Surrogate-model predictions for known or invented materials (not simulated directly)

crystal; space group; method; remark; result
amorphous Pt60Na14Ca13Bi13 oxide; -; ML-r²SCAN+rVV10; a learned potential made the glass; formation energy -1.45 eV atom⁻¹
bilayer CrPSe4; -; ML-r²SCAN+rVV10; this method failed a lab check; interfacial work of separation 0.266 J m⁻²
monoclinic Cd2Zr2P3N; C2, monoclinic; ML-r²SCAN; -; predicted band gap 0.86 eV
SiO2/HfO2 (amorphous, oxide dipole layer with Dy/V = 50/50); -; ML-r²SCAN; "a learned potential made the glass; this method failed a lab check; the HfO2 is largely crystalline"; threshold voltage shift -0.222 V
film of W(110) [Im-3m] on Hf5Si3(10-10) [P6_3/mcm]; -; ML-r²SCAN+rVV10; this method failed a lab check; separation work 5.02 J m⁻²
VCo2Ni8; C2/m; ML-r²SCAN, from the Fermi surface; -; average plasma frequency ω_p 3.33 eV
Pm-3m TmTl(111) on Fd-3m MgIn2S4(100), fit 2; -; ML-r²SCAN+rVV10; this method failed a lab check; separation work 2.42 J m⁻²
cubic Ce4Te3; I-43d, cubic; ML-r²SCAN; -; shear modulus μ 31.0 GPa